Estimated by a model fitted to DFT

Compound, Symmetry, System, Functional, Remark, Result
corundum (Al2O3), -, nearest-neighbor pair of a Cl interstitial and an In atom occupying an Al site, surrogate HSE06, -, binding energy when E_F lies at the conduction band's bottom 0.28 eV
zinc-blende CdTe, -, complex of chlorine substituting for tellurium and fluorine on the tellurium site, ML-predicted HSE06, -, pair binding energy (Cl_Te(+1) + F_Te(+1) → Cl_Te–F_Te(+2)) 0.1 eV
h-BN, P63/mmc, F_i-N_i complex, ML-HSE06, shallow levels aren't counted, location of ε(-1/-2) above the valence band edge 3.7 eV
monoclinic ZrO2, -, Fe at a Zr site next to Sc replacing a Zr atom, ML-predicted HSE06, shallow levels aren't counted, "-2/-3 level, VBM-referenced 3.55 eV"